Estimated by a model fitted to DFT

formula; space group; system; method; remark; result
CuAu-I ordered InGaAs2; P-4m2; Be on Ga's site next to Ge on In's site, an ordered alloy; surrogate HSE06; -; binding energy (positive if they attract) (Be_Ga(-1) + Ge_In(+1) → Be_Ga–Ge_In(0)) 0.23 eV
3C-SiC; -; first-neighbour pair formed by a single O interstitial and one S atom in place of a host C atom; ML-predicted HSE06; -; equilibrium binding energy at the valence band's top -0.51 eV
wurtzite GaN; -; nearest-neighbor pair of a Li_i interstitial and Si on the Ga site; estimated HSE06; -; pair binding energy at total charge +2 -0.5 eV
zinc-blende InP; -; extra, interstitial C atom beside Al substituting for In; ML-estimated HSE06; shallow levels aren't counted; ε(+2/+1) measured down from the conduction band edge 0.84 eV
anatase (TiO2); -; Ga_O-La_Ti complex; ML-HSE06; -; binding energy (positive if they attract) (Ga_O(+1) + La_Ti(-1) → Ga_O–La_Ti(0)) 0.52 eV
β-Si3N4; P63/m; C-on-N substitution paired with a single Nb atom replacing Si at nearest-neighbour distance; ML-HSE06; shallow levels aren't counted; thermodynamic 0/-1 level above the valence band 4.28 eV
zinc-blende ZnS; F-43m; one K atom in place of a host Zn atom in the first coordination shell of a single P atom replacing Zn; ML-HSE06; shallow levels aren't counted; transition level above valence band (0/-2) 2.75 eV
monoclinic HfO2; -; nearest-neighbor pair of an extra, interstitial F atom and an extra, interstitial Cu atom; ML-HSE06; -; binding energy of the neutral pair 4.36 eV
silicon; -; substitutional Pt on the Si site in the first coordination shell of an interstitial Fe atom; ML-HSE06; -; binding energy (positive if they attract) (Pt_Si(0) + Fe_i(+1) → Pt_Si–Fe_i(+1)) 0.71 eV
wurtzite AlN; P63mc; Mn substituting for Al next to the V_N defect; ML-predicted HSE06; shallow levels aren't counted; ε(0/-1) − E_V 4.34 eV
hexagonal La2O3; P-3m1; C in place of one O atom beside Al in place of one La atom; ML-estimated HSE06; -; binding energy at E_F = the conduction band's bottom 0.17 eV
α-quartz SiO2; -; first-neighbour pair formed by the Li interstitial and one Li atom in an interstitial position; surrogate HSE06; shallow levels aren't counted; +2/0 charge-state transition energy above the VBM 4.97 eV
alpha-Al2O3; -; I_O-N_O complex; estimated HSE06; -; binding energy of the neutral pair 5.41 eV
MgO; Fm-3m; Se migration by the interstitial mechanism, rock-salt, charge -2; surrogate r2SCAN; -; migration barrier 1.89 eV
2H-MoS2; -; Y-on-Mo substitution and K at an interstitial site on neighbouring sites; ML-predicted HSE06; -; binding energy when E_F lies at the conduction band's bottom 0.82 eV
tetragonal SrTiO3; -; Ge_Sr-H_i pair; ML-HSE06; shallow levels aren't counted; +3/+1 ionization level above the VBM 2.25 eV